ML estimates for possibly hypothetical materials (not first-principles results):

MoSnSb in C2/m by ML-r2SCAN meta-GGA => bulk modulus 104 GPa
GeP2S6 in R3 by ML-r2SCAN meta-GGA => bulk modulus 21.7 GPa
Ca₂Pd₃Mg₄Al intermetallic in P4̄m2, No. 115 by ML-r2SCAN meta-GGA => bulk modulus 59 GPa
MgPtO3 in R-3 by ML-r2SCAN meta-GGA => bulk modulus 176 GPa
scandium iron aluminum silicide (ScFeAlSi) in Pmmm, No. 47 by ML-r2SCAN meta-GGA => bulk modulus 108 GPa
magnesium indium bismuth phosphide (Mg₁₃In₆Bi₃P₂) in P3̄c1, No. 165 by ML-r2SCAN+rVV10 => bulk modulus 45.2 GPa
(FH₃OH)₂C₄O₄F₁₀·H₂O in P1̄, No. 2 by ML-r2SCAN+rVV10 => bulk modulus 14.0 GPa
BaYPtC2 in Pbca by ML-r2SCAN meta-GGA => bulk modulus 74 GPa
yttrium chromium iron carbide (YCrFe₂C₃) in R32, No. 155 by ML-r2SCAN meta-GGA => bulk modulus 172 GPa
YHf₂Ga₉ intermetallic in P4/mmm, No. 123 by ML-r2SCAN meta-GGA => bulk modulus 95 GPa
potassium palladium germanide (K₂Pd₈Ge) in C2/c, No. 15 by ML-DFT (PBEsol) => bulk modulus 97 GPa
Ti6MoAl in R-3m by ML-r2SCAN meta-GGA => bulk modulus 123 GPa
rubidium yttrium iodide (Rb₃YI₆) in C2, No. 5 by ML-r2SCAN+rVV10 => bulk modulus 10.7 GPa
ordered ScMn₂Co₃Si₀.₇₅Ge₂.₂₅ in P1, No. 1 by ML-r2SCAN meta-GGA => bulk modulus 142 GPa
Au₆Cu₈SiTa₂Zn₄ in Pbam, No. 55 by ML-r2SCAN meta-GGA => bulk modulus 158 GPa
BCoO₃ in R3̄c, No. 167 by ML-DFT (PBEsol) => bulk modulus 247 GPa
Ho3GeC in Cmcm by ML-r2SCAN meta-GGA => bulk modulus 86 GPa
Mg8As7PN4 in P63/mmc by ML-r2SCAN+rVV10 => bulk modulus 79 GPa
CaPtGa intermetallic in Imma, No. 74 by ML-r2SCAN meta-GGA => bulk modulus 101 GPa
rubidium palladium bromide (Rb₂PdBr₆) in P6̄2m, No. 189 by ML-r2SCAN+rVV10 => bulk modulus 17.4 GPa
yttrium tantalum rhodium antimonide (YTaRh₂Sb₂) in Pmn2₁, No. 31 by ML-r2SCAN meta-GGA => bulk modulus 137 GPa
Au₆Nb₉Sb₈Ta₄ in C2/m, No. 12 by ML-r2SCAN meta-GGA => bulk modulus 137 GPa
La3Ir4Sn4 in Fd-3m by ML-r2SCAN meta-GGA => bulk modulus 122 GPa
ZrTi2Nb in P6/mmm by ML-r2SCAN meta-GGA => bulk modulus 116 GPa